Estimates, from a fitted model

Columns: ML-estimated band gap [electron volts]; ML-estimated melting point [K]; ML-estimated modulus of elasticity [GPa]
Ca0.9Sr0.1In2S4: 2.48 1317 68
Cs1.6Li0.4NaVCl6: 2.62 825 25.2
Rb2Nb2GeS11: 2.00 984 30.9
ZnCd3Se2Cl4: 2.85 942 34.9
Rb0.05Li0.95Cu3TiTe4: 1.35 1102 41.6
P63/mmc SrReH9: 3.72 672 45.1
Zr0.9V0.1Fe0.17Se2: 0.49 1569 74
NaRbO: 3.07 960 40.0